Properties predicted by machine learning for possibly hypothetical materials (not simulated directly).

ML-DFT-r2SCAN gives Sn2In3K2B4P4 (space group P-6m2) a predicted band gap E_g of 0.00 eV.
ML-DFT-r2SCAN predicts that HgCdSc3Sb3S8 (space group Aea2) has a predicted band gap E_g of 0.68 eV.